Estimates from a network trained on simulations for real and hypothetical materials (not first-principles results).

When monolayer BiOI on Zn(10-10) is calculated with ML-r2SCAN+rVV10 with HSE06 band edges (remark: this method failed a lab check), the n-type barrier height is -0.32 eV.
When a Co (100) (Fm-3m) contact on GaO2H (100) (Pnma) is calculated with ML-r2SCAN+rVV10 with HSE06 band edges (remark: this method failed a lab check), the n-type barrier height is 0.95 eV.
We ran ML-DFT (r2SCAN) on a (112)-oriented surface of SrTaO2N in I4/mcm and found that its surface energy σ is 1.42 J m-2.
We ran ML-r2SCAN on a learned potential's paths on Ga migration by the vacancy mechanism in PrCuGa3 in I4mm (path: the easiest) and found that its migration barrier is 0.46 eV.
We ran ML-DFT (r2SCAN) on a neutral Sc monovacancy (V_{Sc}) in Sc2SiO5 in P21/c (at the Sc-rich extreme) and found that its energy of formation is 14.01 eV.
When KPO3 in P21/c is calculated with ML-r2SCAN+rVV10, the predicted VBM–CBM gap is 5.91 eV.
We ran ML-r2SCAN+rVV10 on Si11H12Cl4CuN2 in C2/c and found that its predicted VBM–CBM gap is 1.33 eV.
When a (110)-oriented surface of BaInRhSe4 in Ama2 (from the bulk band edges) is calculated with ML-hybrid DFT (HSE06), the ionisation energy is 5.70 eV.
When La2IrPdC in Pmmn is calculated with ML-DFT (r2SCAN), the electron-phonon resistivity at 300 K is 23.1 μΩ·cm.
We ran ML-r2SCAN+rVV10 with HSE06 band edges on Au (111)/cubic perovskite-structured KMgF3 (110) and found that its n-type barrier height is 4.29 eV.
We ran ML-hybrid DFT (HSE06) on BaCaBe4N4 in P-3m1 and found that its predicted VBM–CBM gap is 1.88 eV.
We ran an ML model of a calculation of effective masses (r2SCAN on HSE06's structure, without spin-orbit coupling) on Y3Lu3Cu2Te10 in P21 and found that its mean hole effective mass mh* is 0.41 mₑ.
When CuBP2S6 in R3 is calculated with ML-HSE06+D3, the formation energy per atom is -0.31 eV/atom.
We ran ML-r2SCAN+rVV10 with HSE06 band edges on a Mg substitutional on Cs (Mg_{Cs}) in Cs3Pb2US6 in P-42m (at the chemical potential limit most favorable to the defect) (remark: further charges may be stable) and found that its midgap formation energy is 1.31 eV.
We ran ML-DFT (r2SCAN) on Gd2TiO5 in Cmc21 (T/K = 300) and found that its lattice thermal conductivity κ_pure of isotopically pure material is 5.0 W m-1 K-1.
When the (31-1) surface of Y3HfN4 in C2/m is calculated with ML-DFT (r2SCAN), the surface energy σ is 1.25 J m-2.